formula	space group	system	method	remark	result
cubic KTaO3(110)/rhombohedral GeTe(11-20)	-	-	ML-r2SCAN+rVV10 with HSE06 band edges	-	Ev(KTaO3) - Ev(GeTe) -3.60 eV
β-Al0.75Ga1.25O3/β-Sc1.5In0.25Lu0.25O3 on β-Ga2O3(001)	-	-	an ML model of a dielectric-dependent hybrid + spin-orbit coupling	this method failed a lab check	Ev(β-Al0.75Ga1.25O3) - Ev(β-Sc1.5In0.25Lu0.25O3) -0.22 eV
monolayer WSi2N4 on Sn(100)	-	-	ML-r2SCAN+rVV10	-	unrelaxed separation energy per unit area 0.33 J/m²
Ba3GeSe4	Pmm2	Ba migration by the vacancy mechanism, charge: 2, path: the easiest	ML-r2SCAN+rVV10 on a learned potential's paths	-	migration energy 1.10 eV
Ba2Ra2MgGe2N6	P21/m	-	ML-r2SCAN	-	ion-clamped dielectric constant 5.73
hexagonal WN(10-12) on a trigonal CaIr2P2(10-10) substrate	-	-	ML-r2SCAN+rVV10 with HSE06 band edges	this method failed a lab check	Schottky barrier height for electrons 0.45 eV
In4SbP3	P-43m, cubic	-	ML-r2SCAN+rVV10	without LO-TO splitting	highest Γ-point phonon frequency 313 cm^-1
trigonal HfS2(0001)/orthorhombic LaAsTe(001)	-	-	ML-r2SCAN+rVV10	this method failed a lab check	separation work 0.56 J/m²
Cs5InTe4	I222	(001) surface	ML-RPBE	-	H adsorption energy (RPBE) 1.07 eV
2L-PSSe	-	-	ML-r2SCAN+rVV10	this method failed a lab check	interfacial work of separation 0.238 J/m²
TiV3Ge2C2	P3m1, trigonal	-	ML-r2SCAN	-	plasma frequency 3.99 eV
1L-GaS supported on Ga(010)	-	-	ML-r2SCAN+rVV10	-	unrelaxed separation energy per unit area 0.23 J/m²
Pm-3n Mo3Ge(100) on I4/mcm Ta2Ni(110)	-	-	ML-r2SCAN+rVV10	this method failed a lab check	separation work 5.50 J/m²
β-(Al0.375Ga0.625)2O3/β-(Al0.625Ga0.375)2O3, strained to β-AlGaO3 (−201)	-	-	an ML model of a dielectric-dependent hybrid + spin-orbit coupling	this method failed a lab check	Ec(β-Al1.25Ga0.75O3) - Ec(β-Al0.75Ga1.25O3) 0.48 eV
Cu2HgSiTe2Se2	C2, monoclinic	point defect N_Te	ML-HSE06	further charges may be stable	acceptor ionization energy (0/1−) 0.02 eV
Ge/CdMgS (Cd content 62.5%), strained to InP (001)	-	-	ML-HSE06 + spin-orbit coupling	this method failed a lab check	Ec(Cd0.625Mg0.375S) - Ec(Ge) 0.22 eV